Estimated by a model fitted to DFT

formula, functional, remark, work of separation W_sep [J m⁻²]
Cd2GeAs4(100) (Pnma)/UO2F2(0001) (R-3m) interface, surrogate r2SCAN+rVV10, -, 0.37
P42/mnm NiF2(100) on Pm-3m RbCaF3(110), surrogate r2SCAN+rVV10, -, 1.01
Hf(0001)/MgTiO3(10−14) (ilmenite type) interface, surrogate r2SCAN+rVV10, this method failed a lab check: a work of adhesion's change between two substrates, 2.16
SiSe2(100) (Ibam)/Ba3As2O8(0001) (R-3m) interface, surrogate r2SCAN+rVV10, -, 0.18
Fm-3m YH2(111) on P-6m2 ZrTe(10-11), surrogate r2SCAN+rVV10, -, 1.64
NiGe(001) (Pnma)/Nb5N6(10-12) (P63/mcm) interface, surrogate r2SCAN+rVV10, -, 2.11
Na2O(110) (Fm-3m)/NaInSe2(10-14) (R-3m) interface, surrogate r2SCAN+rVV10, -, 0.82
Nb(110)/Ca-terminated CaTiO3(010) (orthorhombic perovskite type) interface, surrogate r2SCAN+rVV10, this method failed a lab check: a work of adhesion's change between two substrates, 1.41
InSb(110) (F-43m)/LaTaO4(001) (P21/c) interface, surrogate r2SCAN+rVV10, -, 0.4
YNi2(111) (Fd-3m)/Ca(111) (Fm-3m) interface, surrogate r2SCAN+rVV10, -, 1.83
ZrN(100) (Fm-3m)/FePd(001) (P4/mmm) interface, surrogate r2SCAN+rVV10, -, 3.6
Im-3m W(100) on C2/m In2Si2O7(010), surrogate r2SCAN+rVV10, this method failed a lab check: work of separation, 3.19